Rough figures, taken from calculations and perturbed at random.

System: diffusion of interstitial Sb in BeO (P63mc, wurtzite, q = +3) (remark: In r2SCAN a form with the displaced host atom further from the guest, or the host further rearranged, lies up to 0.1 eV below the lowest compact form); functional: approximate r²SCAN; migration barrier (in all three dimensions): about 2.1 eV.
For the Ru (10-14) GB with O at both interstitial site 2 and the large-volume substitutional site, the segregation energy per defect expected from approximate r²SCAN is -1.62 eV.
The valence offset (film less substrate) that approximate r2SCAN+rVV10 with HSE06 band edges assigns to a film of Mg2V2O7(001) on K2O(111) is -2.90 eV.
For a system consisting of V_Ag-mediated Cu_Ag diffusion in Ag (Fm-3m, fcc), the approximate r²SCAN activation energy of diffusion is about 0.78 eV.
[approximate HSE06 + spin-orbit coupling] The hole barrier from the first layer into the second for the In0.1875Al0.125Ga0.6875As0.125P0.875/InAlP (In content 93.75%) heterojunction on a (001) AlAs substrate is about 0.2 eV.
Modelling Mo with Au in solid solution (750 K) with approximate r²SCAN, one finds that the segregation energy at the deepest site is about -1.75 eV.
